Estimated by a model fitted to DFT

{"formula": "TiSi2(010) (Cmcm)/BaSnF6(10-10) (R-3) interface", "xc": "surrogate r²SCAN+rVV10", "remark": "this method failed a lab check: work of separation", "W_sep [J/m^2]": 1.9}
{"formula": "Ni2Si(100) (Pnma)/SrO2(001) (I4/mmm) interface", "xc": "surrogate r²SCAN+rVV10", "remark": "this method failed a lab check: work of separation", "W_sep [J/m^2]": 2.68}
{"formula": "Cmcm YGe(111) on Pm-3m ZrRh3(111)", "xc": "surrogate r²SCAN+rVV10", "W_sep [J/m^2]": 3.2}
{"formula": "BaPdS2(110) (Cmcm)/AlO2H(100) (Pnma) interface", "xc": "surrogate r²SCAN+rVV10", "W_sep [J/m^2]": 0.44}
{"formula": "ZnGeAs2(100) (I-42d)/BaCu2O2(001) (I4_1/amd) interface", "xc": "surrogate r²SCAN+rVV10", "W_sep [J/m^2]": 1.46}
{"formula": "VN(100) (Fm-3m)/PdTe2(0001) (P-3m1) interface", "xc": "surrogate r²SCAN+rVV10", "W_sep [J/m^2]": 0.97}
{"formula": "ZrPtGe(100) (Pnma)/NaCl(110) (Fm-3m) interface", "xc": "surrogate r²SCAN+rVV10", "remark": "this method failed a lab check: work of separation", "W_sep [J/m^2]": 0.97}
{"formula": "Fd-3m ZrW2(110) on Fm-3m LiI(110)", "xc": "surrogate r²SCAN+rVV10", "remark": "this method failed a lab check: work of separation", "W_sep [J/m^2]": 1.03}
{"formula": "Ni(100) (Fm-3m)/PdGa(111) (P2_13) interface", "xc": "surrogate r²SCAN+rVV10", "W_sep [J/m^2]": 3.41}
{"formula": "MoSe2(0001) (P6_3/mmc)/Ca3VN3(010) (Cmcm) interface", "xc": "surrogate r²SCAN+rVV10", "W_sep [J/m^2]": 0.67}
{"formula": "Fm-3m ZrC(100) on C2/m In2Si2O7(010)", "xc": "surrogate r²SCAN+rVV10", "remark": "this method failed a lab check: work of separation", "W_sep [J/m^2]": 1.61}
{"formula": "NbAu2(11-20) (P6/mmm)/Co(10-11) (P6_3/mmc) interface", "xc": "surrogate r²SCAN+rVV10", "W_sep [J/m^2]": 4}